Approximate values: calculated results with some random noise added.

Within approximate DFT-HSE06, the metastable (-1/-2) thermodynamic transition level below the conduction band edge for a F atom occupying an O lattice site neighboring interstitial O in A-type lanthanum(III) oxide (remark: F_O–O_i(-1) has rearranged away from the named sites) comes to about 0.24 eV.
For a system consisting of N replacing P at the interface between In0.5Al0.5P and the In0.5Ga0.5P(001) substrate (1.55×10¹⁴ atoms/cm²), the approximate DFT-HSE06 bulk-to-interface segregation energy ΔE_seg (In0.5Ga0.5P bulk reference) is -0.62 eV.
Density functional theory with approximate DFT-r2SCAN puts the 3D migration barrier for Se migration by the vacancy mechanism in InP (F-43m, zinc-blende, on P's site, paired with a vacancy of P, charge +2) (remark: The guest and the vacancy have formal charges of one sign, so they may repel, and be kept together only by the definition) at about 2.05 eV.
Evaluating the ΔE_v (hole barrier) for Hf0.7Ga0.3O1.85/SiGe3 (remark: a learned potential made the glass; this method failed its lab check) with approximate r²SCAN with hybrid band edges gives 3.42 eV.
The approximate DFT-HSE06 data give the binding energy for neutral pair from neutral constituents (> 0 is attractive) for Si on Hf's site next to a vacancy of O in monoclinic HfO2 (P21/c) as 0.9 eV.
